A fitted model's guesses for materials that may not exist (not first-principles results)

## amorphous S-Se-Ge (42 at.% Se and 9 at.% Ge, balance S)
ML-r2SCAN+rVV10 results
remark: a learned potential made the glass
Young's modulus: 10.8 GPa

## VB(010) [Cmcm] on LaAlO3(110) [Pm-3m]
ML-r2SCAN+rVV10 with HSE06 band edges results
remark: this method failed a lab check
electron barrier: 0.77 eV

## amorphous As26Mg12Se37Te25
ML-r2SCAN+rVV10 results
remark: a learned potential made the glass
Young's modulus: 20.7 GPa

## Al2Cd2RbCsTe6 (P-3), Rb and Cs on each other's sites, charge: 0
ML-r2SCAN+rVV10 results
energy to exchange two nearby atoms: 0.16 eV

## VPd2 on diamond(110)
ML-r2SCAN with HSE06 band edges results
remark: this method failed a lab check
electron barrier: 4.16 eV

## Ir2SrO5 (P6_3/mmc)
ML-DFT-HSE06 results
predicted band gap: 0.00 eV

## (0001)-oriented YZn3 surface (R-3m)
ML-r2SCAN+rVV10 results
work function: 3.36 eV

## Sr2MnHfO6 (P21/c), (11-2) surface
ML-r2SCAN+U results
ionization energy: 6.09 eV

## CuZnPS4 (I-4), S vacancy
ML-DD-RSH-CAM results
remark: further charges may be stable
transition level above valence band (0/-1): 2.82 eV

## (100)-oriented ZnNi6Mn surface (P4/mmm)
an ML model of the study of adsorption in HSE06 (starting from r2SCAN+rVV10's structures) results
adsorption energy of O by HSE06: -0.25 eV

## TaN(100) [Fm-3m] on BaAgP(0001) [P6_3/mmc]
ML-r2SCAN+rVV10 with HSE06 band edges results
remark: this method failed a lab check
electron barrier: 0.98 eV

## Al4GeH16C13S12 (Pc), Al(Ge)
ML-DFT-HSE06 results
remark: further charges may be stable
transition level above valence band (0/-1): 1.30 eV

## CdCu2GeSeS3 (Cm), Cl(i)
an ML model of the study of a defect (r2SCAN, against HSE06's band edges) results
remark: further charges may be stable
defect's formation energy in mid-gap, under the growth that favours it: 3.08 eV

## CuKFr2F6 (Fm-3m)
ML-DFT-r2SCAN results
electron effective mass: 14.3 electron masses

## MgS(100) [Fm-3m]/InSe(0001) [P6_3/mmc] interface
ML-r2SCAN+rVV10 with HSE06 band edges results
valence offset (film less substrate): -0.20 eV

## (100)-oriented cubic perovskite PaKO3 surface
ML-DFT-r2SCAN results
ionization energy: 4.40 eV

## PbCdKRb (Ama2), Pb and Cd on each other's sites, charge: 0
ML-r2SCAN+rVV10 results
energy to exchange two nearby atoms: 0.26 eV

## CaTiS3/KNbO3 heterostructure, pseudomorphic on NaNbO3(001)
an ML model of a dielectric-dependent hybrid + spin-orbit coupling results
remark: this method failed a lab check
hole barrier from the first layer into the second: 0.24 eV

## CsAsP2O8 (P-3)
ML-DFT-r2SCAN results
static dielectric constant: 6.7

## WS2(0001) [P6_3/mmc]/BaZrO3(100) [Pm-3m]
ML-r2SCAN+rVV10 results
remark: this method failed a lab check
work of separation: 0.48 J/m²

## MgTi4P6O24 (P-1)
ML-DFT-r2SCAN results
remark: without LO-TO splitting
highest zone-center phonon: 1252 cm⁻¹

## AuSn on top of AlP(110)
ML-DFT-r2SCAN results
interface energy: 0.87 J/m²

## Sr0.5Pb0.5TiO3/SrZr0.5Sn0.5O3 heterostructure, pseudomorphic on SrTiO3(001)
an ML model of a dielectric-dependent hybrid + spin-orbit coupling results
remark: this method failed a lab check
hole barrier from the first layer into the second: 1.76 eV

## Al9Ni3Tm (R32)
ML-r2SCAN, quasi-harmonic to first order results
mean linear thermal expansion at 300 K by r2SCAN: 9.8 10⁻⁶/K